Estimates, from a fitted model

Columns: ML-estimated lattice parameter a [Å]; ML-estimated formation enthalpy [eV/atom]; ML-estimated Debye temperature Θ_D [K]; ML-estimated bulk modulus K [GPa]
LaSeBr (P6_3/mmc) 5.54 -2.31 203 45
NiRe (P6_3/mmc) 2.65 -0.05 422 290
TbCdPt (P-62m) 7.6 -0.86 203 100
GdBi2 (Fd-3m) 5.94 -0.71 151 56
BaMgH3 (Pm-3m) 4.45 -0.48 375 40
CeBr2 (P6_3/mmc) 4.21 -2.07 152 19
Ag4Nb3I13O36 (R3c) 10.7 -0.77 238 36
AgCPbO3F (P-6m2) 5.59 -1.37 210 53
CrCoF6 (R-3) 5.01 -2.52 366 24
Pr2Co3Ag9As7 (P-6) 8.7 -0.33 230 90
Ag2Sb (P4/nmm) 4.57 0.01 189 72
Ba0.1Pb0.9S (Fm-3m) 6.6 -0.67 196 50
MnCo (Pm-3m) 2.89 -0.16 468 170
Sc(B2Fe)4 (I4/mmm) 6.7 -0.47 800 230
Nb2SB0.02C0.98 (P63/mmc) 3.26 -0.91 473 210
TaCo2Si (Pm-3m) 5.10 -0.49 383 240